Estimated by a model fitted to DFT

1. Sc (0001) on top of V-ended V3Si (111): ML-r²SCAN+rVV10 (remark: this method has passed no lab check, and failed one on pairs that react) interface separation energy 3.63 J/m2
2. Cu3Al (100) [Pmmn] grown on Ga3PO7 (11-20) [R3m]: ML-r²SCAN+rVV10 (remark: this method failed a lab check: work of separation) work of separation per unit area 2.15 J/m2
3. Ti5Si3 (0001) [P63/mcm] grown on SrMg2Sb2 (0001) [P-3m1]: ML-r²SCAN+rVV10 (remark: this method failed a lab check: work of separation) work of separation per unit area 1.7 J/m2
4. Os (0001) [P63/mmc] grown on CaSnO3 (0001) [R-3]: ML-r²SCAN+rVV10 (remark: this method failed a lab check: work of separation) work of separation per unit area 0.62 J/m2
5. Zr5Si3 (10-11) [P63/mcm] grown on MgAu (110) [Pm-3m]: ML-r²SCAN+rVV10 work of separation per unit area 2.26 J/m2
6. LaRh2 (110) [Fd-3m] grown on CdP2 (100) [Pna21]: ML-r²SCAN+rVV10 (remark: this method failed a lab check: work of separation) work of separation per unit area 2.15 J/m2
7. Pm-3m MgAg(100) on Cmcm LaRh(010): ML-r²SCAN+rVV10 work of separation per unit area 1.61 J/m2
8. ZrSi2 (010) [Cmcm] grown on Mg3NF3 (100) [Pm-3m]: ML-r²SCAN+rVV10 (remark: this method failed a lab check: work of separation) work of separation per unit area 1.1 J/m2
9. Fm-3m Co2MnGa(110) on Im-3m Fe(100): ML-r²SCAN+rVV10 work of separation per unit area 4.64 J/m2
10. HfGe2 (021) [Cmcm] grown on Co (110) [Fm-3m]: ML-r²SCAN+rVV10 work of separation per unit area 3.27 J/m2
11. V3Si (110) [Pm-3n] grown on TaMoN (001) [P4/nmm]: ML-r²SCAN+rVV10 work of separation per unit area 3.31 J/m2
12. Ir (110) [Fm-3m] grown on Nb3Sn (111) [Pm-3n]: ML-r²SCAN+rVV10 work of separation per unit area 6.16 J/m2
13. I-43d Y2C3(110) on Fm-3m Ir(111): ML-r²SCAN+rVV10 work of separation per unit area 3.46 J/m2
14. P-4m2 AlInP2(100) [zincblende (110)] on P-1 Te3SeO8(001): ML-r²SCAN+rVV10 work of separation per unit area 0.48 J/m2
15. TiAl3 (001) [I4/mmm] grown on Zr3Te (110) [I-4]: ML-r²SCAN+rVV10 work of separation per unit area 3.76 J/m2
16. Cmcm Hf3AlN(001) on P63/mmc Sc2O2S(0001): ML-r²SCAN+rVV10 (remark: this method failed a lab check: work of separation) work of separation per unit area 1.76 J/m2
17. CoAl (110) on top of polar orthorhombic hafnia-structured ZrO2 (110): ML-r²SCAN+rVV10 (remark: this method failed a lab check: a work of adhesion's change between two substrates) interface separation energy 1.8 J/m2
18. Ta2C (0001) [P-3m1] grown on V3B4 (112) [Immm]: ML-r²SCAN+rVV10 work of separation per unit area 5.32 J/m2
19. Sc5Ge3 (0001) [P63/mcm] grown on LiPd (0001) [P-6m2]: ML-r²SCAN+rVV10 work of separation per unit area 3.18 J/m2
20. Nb4N5 (001) [I4/m] grown on YSb (100) [Fm-3m]: ML-r²SCAN+rVV10 work of separation per unit area 1.25 J/m2
21. GaP (110) [F-43m] grown on NaMgF3 (001) [Pnma]: ML-r²SCAN+rVV10 work of separation per unit area 0.81 J/m2
22. Cmcm NiB(010) on I-42d CdSnP2(100): ML-r²SCAN+rVV10 (remark: this method failed a lab check: work of separation) work of separation per unit area 1.55 J/m2
23. LaZn (100) [Pm-3m] grown on TiSe (10-10) [P63/mmc]: ML-r²SCAN+rVV10 work of separation per unit area 1.63 J/m2
24. P63/mmc Ru(10-10) on Pnma SnSe(100): ML-r²SCAN+rVV10 (remark: this method failed a lab check: work of separation) work of separation per unit area 2.24 J/m2